Estimated by a model fitted to DFT

* orthorhombic FeAl₃Si₂ (001)/cubic CsF (100) stack: ML-r²SCAN+rVV10 (remark: this method failed a lab check: work of separation) work of separation per unit area 0.96 J m-2